Estimates from a network trained on simulations for materials that may not exist (not simulated directly).

Formula, Space group, Theory, "E_onset (direct absorption, α = 1/μm) [eV]"
Ba3ScN3, P21/c, ML-r2SCAN shifted to the HSE06 gap, 2.49
Ba2Cu2NpS5, C2/m, ML-r2SCAN shifted to the HSE06 gap, 1.80
Sc2ZnSe4 spinel, -, ML-r2SCAN shifted to the HSE06 gap, 1.77
C14H24Br2N4O10, No. 2, ML-r2SCAN+rVV10 shifted to the HSE06 gap, 4.88
AlAuBa2S4, No. 121, ML-r2SCAN shifted to the HSE06 gap, 2.80
WIrTaO6, P-1, ML-r2SCAN shifted to the HSE06 gap, 1.60
V2RaF6, No. 162, ML-r2SCAN+U shifted to the HSE06 gap, 4.75
Rb2Sn2B2HfO10, No. 14, ML-r2SCAN shifted to the HSE06 gap, 5.35
VTeHS, No. 160, ML-r2SCAN+rVV10 shifted to the HSE06 gap, 1.97
CoZn2TeO6, No. 146, ML-r2SCAN+U shifted to the HSE06 gap, 3.64
GaSr3P3, No. 64, ML-r2SCAN+rVV10 shifted to the HSE06 gap, 1.77
C4H6N6B5, No. 2, ML-r2SCAN+rVV10 shifted to the HSE06 gap, 4.50
C4H10O2RuSn, No. 62, ML-r2SCAN+rVV10 shifted to the HSE06 gap, 4.47
Rb2GeW3O12, C2, ML-r2SCAN shifted to the HSE06 gap, 4.52
ZnBaAs2O7, No. 162, ML-r2SCAN shifted to the HSE06 gap, 5.58
NH4MgF3, P-4m2, ML-r2SCAN shifted to the HSE06 gap, 8.99
Ru14Ca7LiF45, No. 15, ML-r2SCAN+rVV10 shifted to the HSE06 gap, 1.80
K2Tc(BO3)2, R-3m, ML-r2SCAN shifted to the HSE06 gap, 3.67
K5Cs2O2Cl3, No. 139, ML-r2SCAN+rVV10 shifted to the HSE06 gap, 2.58
CaBaP2S6, No. 2, ML-r2SCAN+rVV10 shifted to the HSE06 gap, 4.12
Ba2CaCuAs2F14, C2/c, ML-r2SCAN+U shifted to the HSE06 gap, 5.02
Nb4H4KN3S5, P21/c, ML-r2SCAN+rVV10 shifted to the HSE06 gap, 1.96
scandium thiophosphate (ScPS4), No. 14, ML-r2SCAN+rVV10 shifted to the HSE06 gap, 3.06
Li6Po2P, No. 14, ML-r2SCAN+rVV10 shifted to the HSE06 gap, 1.78
NiCrSi4O10, P4/ncc, ML-r2SCAN+U shifted to the HSE06 gap, 4.08
TiSb2Se5, No. 15, ML-r2SCAN shifted to the HSE06 gap, 0.98
CdCa2MgF8, No. 47, ML-r2SCAN shifted to the HSE06 gap, 7.92
TlTeOCl4, No. 164, ML-r2SCAN+U+rVV10 shifted to the HSE06 gap, 2.86
Na2KCsSeS, No. 99, ML-r2SCAN+rVV10 shifted to the HSE06 gap, 3.28
C26H6F10Ge2, No. 2, ML-r2SCAN+rVV10 shifted to the HSE06 gap, 2.83
CdRbCsCl4, No. 11, ML-r2SCAN+U+rVV10 shifted to the HSE06 gap, 5.30
Ca3In2As4, C2/c, ML-r2SCAN+rVV10 shifted to the HSE06 gap, 1.59